Crystal	Space group	Theory	Universal elastic anisotropy (A$_{U}$)
Sn$_{5}$AlK	P3$_{1}$21	ML-DFT (r2SCAN)	0.36
AgCo$_{2}$Zr$_{8}$Ge	P4/mmm	ML-DFT (r2SCAN)	0.35
In$_{9}$ZrLa$_{2}$	P4/mmm	ML-DFT (r2SCAN)	0.042
Cu$_{4}$Sr$_{2}$Ge$_{3}$As	P-4m2	ML-DFT (r2SCAN)	0.115